Values estimated by a neural network for materials that may not exist (not simulated directly)

Calculations on F_O in TiSnO3 (space group R-3) with an ML model of the study of a defect (r2SCAN+rVV10, against HSE06's band edges) (remark: further charges may be stable) yield a ΔE_f of the defect at midgap under optimal growth conditions for its formation of 0.47 eV.

With an ML model of the study of a defect (r2SCAN+rVV10, against HSE06's band edges, with one trapped carrier's self-interaction removed), we obtain for Te on Cl's site in HfNCl (space group R-3m) (remark: further charges may be stable) a ΔE_f of the defect at midgap under optimal growth conditions for its formation of 1.64 eV.

With an ML model of the study of a defect (r2SCAN, against HSE06's band edges), we obtain for O on S's site in CdInAlS4 (space group I-4) (remark: further charges may be stable) a ΔE_f of the defect at midgap under optimal growth conditions for its formation of 1.38 eV.

With ML-r2SCAN with HSE06 band edges, we obtain for Sn_In in AgMg2InS4 (space group I-42m) (in the growth that favours it most) (remark: further charges may be stable) a midgap formation energy of 0.37 eV.

With ML-r2SCAN+rVV10 with HSE06 band edges, we obtain for Nd_Cd in Ag2CdSiTeSe3 (space group Cm) (in the growth that favours it most) (remark: further charges may be stable) a midgap formation energy of 1.41 eV.

With ML-r2SCAN with HSE06 band edges, we obtain for H_i in YPdSb (space group F-43m) (in the growth that favours it most) (remark: further charges may be stable) a midgap formation energy of 1.50 eV.

With ML-r2SCAN with HSE06 band edges, we obtain for V_Ba in Ba2Cu4SnS2O4 (space group P3_121) (in the growth that favours it most) (remark: further charges may be stable) a midgap formation energy of 1.14 eV.

Calculations on V_F in Rb2Tl3H5F10 (space group I4/mcm) (in the growth that favours it most) with ML-r2SCAN with HSE06 band edges (remark: further charges may be stable) yield a midgap formation energy of 0.90 eV.

Calculations on O_P in Ga3AlP4 (space group I-42m) (in the growth that favours it most) with ML-r2SCAN with HSE06 band edges (remark: further charges may be stable) yield a midgap formation energy of 3.20 eV.

With an ML model of the study of a defect (r2SCAN+rVV10, against HSE06's band edges), we obtain for H_i in AuAlS2 (space group I-42d) (remark: further charges may be stable) a ΔE_f of the defect at midgap under optimal growth conditions for its formation of 1.45 eV.

With ML-r2SCAN with HSE06 band edges, we obtain for La on Ca's site in CaCdS2 (space group I-42d) (in the growth that favours it most) (remark: further charges may be stable) a midgap formation energy of 0.09 eV.

Calculations on Ga_Al in CaAlO(BO3) (space group Ccc2) (in the growth that favours it most) with ML-r2SCAN with HSE06 band edges (remark: further charges may be stable) yield a midgap formation energy of 0.36 eV.

Calculations on Sb_Te in SiAsTe3 (space group R-3) (in the growth that favours it most) with ML-r2SCAN+rVV10 with HSE06 band edges (remark: further charges may be stable) yield a midgap formation energy of 0.43 eV.

With an ML model of the study of a defect (r2SCAN, against HSE06's band edges), we obtain for Zn_Ga in Ca5Ga6O14 (space group P2_1/c) (remark: further charges may be stable) a ΔE_f of the defect at midgap under optimal growth conditions for its formation of 0.85 eV.

With ML-r2SCAN with HSE06 band edges, we obtain for Ni_i in InAl3As4 (space group P-43m) (in the growth that favours it most) (remark: further charges may be stable) a midgap formation energy of 1.75 eV.

Calculations on O_P in SrMgCdP2 (space group P2_1/m) (in the growth that favours it most) with ML-r2SCAN+rVV10 with HSE06 band edges (remark: further charges may be stable) yield a midgap formation energy of 2.07 eV.

Calculations on Al on Mg's site in Cu2MgSnS4 (space group I-42m) (in the growth that favours it most) with ML-r2SCAN with HSE06 band edges (remark: further charges may be stable) yield a midgap formation energy of 0.36 eV.

Calculations on C_N in WSi2N4 (space group P6_3/mmc) with an ML model of the study of a defect (r2SCAN+rVV10, against HSE06's band edges) (remark: further charges may be stable) yield a ΔE_f of the defect at midgap under optimal growth conditions for its formation of 1.14 eV.

With ML-r2SCAN+rVV10 with HSE06 band edges, we obtain for H_i in GeS2 (space group P2_1/c) (in the growth that favours it most) (remark: further charges may be stable) a midgap formation energy of 1.28 eV.

With ML-r2SCAN+rVV10 with HSE06 band edges, we obtain for F_Se in CuGaP2Se6 (space group P-31c) (in the growth that favours it most) (remark: further charges may be stable) a midgap formation energy of 1.05 eV.

Calculations on In on Bi's site in Bi2(SeO3)3 (space group P21/c) (in the growth that favours it most) with ML-r2SCAN with HSE06 band edges (remark: further charges may be stable) yield a midgap formation energy of 1.01 eV.

With an ML model of the study of a defect (r2SCAN, against HSE06's band edges), we obtain for H_i in Mg2Sn3O8 (space group P6_3mc) (remark: further charges may be stable) a ΔE_f of the defect at midgap under optimal growth conditions for its formation of -0.55 eV.

Calculations on C on Bi's site in Ti2Ni2AlBi (space group I-42d) (in the growth that favours it most) with ML-r2SCAN with HSE06 band edges (remark: further charges may be stable) yield a midgap formation energy of 5.79 eV.

With an ML model of the study of a defect (r2SCAN, against HSE06's band edges, with one trapped carrier's self-interaction removed), we obtain for Sb on Ti's site in Ba3SrTi4O12 (space group I4mm) (remark: further charges may be stable) a ΔE_f of the defect at midgap under optimal growth conditions for its formation of -0.79 eV.

With an ML model of the study of a defect (r2SCAN+rVV10, against HSE06's band edges, with one trapped carrier's self-interaction removed), we obtain for P on S's site in Mg4Te3S (space group Pmm2) (remark: further charges may be stable) a ΔE_f of the defect at midgap under optimal growth conditions for its formation of 0.50 eV.

Calculations on Se on S's site in Mg5Se3S2 (space group P-1) (in the growth that favours it most) with ML-r2SCAN+rVV10 with HSE06 band edges (remark: further charges may be stable) yield a midgap formation energy of -0.02 eV.

Calculations on N_O in BiTaO4 (space group I4_1/amd) (in the growth that favours it most) with ML-r2SCAN with HSE06 band edges (remark: further charges may be stable) yield a midgap formation energy of 2.26 eV.

With ML-r2SCAN+rVV10 with HSE06 band edges, we obtain for V_Po in Na2HgSiPo2Se2 (space group C2) (in the growth that favours it most) (remark: further charges may be stable) a midgap formation energy of 1.14 eV.

With ML-r2SCAN with HSE06 band edges, we obtain for Cr_Zn in double perovskite La2ZnPtO6 (in the growth that favours it most) (remark: further charges may be stable) a midgap formation energy of 0.63 eV.

Calculations on Sb_Sn in LaBiSnS5 (space group Pbam) (in the growth that favours it most) with ML-r2SCAN+rVV10 with HSE06 band edges (remark: further charges may be stable) yield a midgap formation energy of 0.09 eV.

With ML-r2SCAN+rVV10 with HSE06 band edges, we obtain for Co_i in HfSnS3 (space group Pnma) (in the growth that favours it most) (remark: further charges may be stable) a midgap formation energy of 1.10 eV.

Calculations on Cl_O in Ba2Y2O5 (space group C2/m) (in the growth that favours it most) with ML-r2SCAN with HSE06 band edges (remark: further charges may be stable) yield a midgap formation energy of 0.55 eV.